Crystal, Space group, Theory, Result
PtAu4W, P2/m, ML-r2SCAN, ħω_p 5.69 eV
Pt8Pd2Si, C2/m, ML-r2SCAN, ħω_p 3.71 eV
Nb2MoSi2, P4/mbm, ML-r2SCAN, ħω_p 3.76 eV
Al4Ba9, I4/m, ML-r2SCAN, ħω_p 1.37 eV
Fe8Co3Ni, P4/mmm, ML-r2SCAN, Drude plasma frequency calculated with r2SCAN 6.05 eV
RhPt7Ni7Al3Lu7La7, Pmmn, ML-r2SCAN, ħω_p 2.36 eV
Sc2SeS, P-6m2, "ML-r2SCAN, from the Fermi surface", average unscreened plasma frequency 2.75 eV
WPd3Ti4, Pmmm, ML-r2SCAN, ħω_p 3.98 eV
Ti2V3Si4, P21/c, ML-r2SCAN, ħω_p 2.69 eV
Fe5Ga3Ge2, P4/nbm, ML-r2SCAN, ħω_p 2.89 eV
TaCo5Sc6, Cmmm, ML-r2SCAN, ħω_p 3.19 eV
AuPt15Ga2In7Y2, P-6m2, ML-r2SCAN, ħω_p 3.62 eV
Au8Cu4Co6Be3, Ibam, "ML-r2SCAN, from the Fermi surface", average unscreened plasma frequency 4.20 eV
Li3C8Cu, R3m, ML-r2SCAN, ħω_p 4.65 eV
ZnNi16Ir4Pd3, P4/mmm, ML-r2SCAN, ħω_p 4.29 eV
InGaNi6Ge4Bi6, C2/m, ML-r2SCAN, ħω_p 3.76 eV
AlIn5La, P4/mmm, ML-r2SCAN, ħω_p 5.77 eV
NaGaPo2, I4/mcm, "ML-r2SCAN, from the Fermi surface", average unscreened plasma frequency 1.07 eV
Ga3Pd3Ag2, Immm, ML-r2SCAN, ħω_p 6.04 eV
PbBi3La3K, Pmn21, ML-r2SCAN, ħω_p 1.77 eV
PtPdNbTa, P4mm, ML-r2SCAN, ħω_p 4.87 eV
In3RhCa6, P21/m, ML-r2SCAN, ħω_p 1.95 eV
AlBa2La, P4/mmm, ML-r2SCAN, ħω_p 2.78 eV
full-Heusler SnCo2Sc, -, ML-r2SCAN, Drude plasma frequency calculated with r2SCAN 3.70 eV
AgMnCo4S8, F-43m, ML-r2SCAN, ħω_p 1.70 eV
Au3Ni2Ga7Gd3Ca9, P-1, ML-r2SCAN, ħω_p 2.00 eV
Ga4CuCo3, R3, ML-r2SCAN+rVV10, ħω_p 2.14 eV
RhY2Ge2, P4/mbm, ML-r2SCAN, ħω_p 3.08 eV
Ti3Pd4Al, Pmma, ML-r2SCAN, ħω_p 2.78 eV
InFeRe3Pd3Pt, Cm, ML-r2SCAN, ħω_p 2.95 eV
Al7Zr2C3N4, P63mc, ML-r2SCAN, ħω_p 3.10 eV
Sr8Ga3Si12Ni16Ge, I4mm, ML-r2SCAN, ħω_p 3.86 eV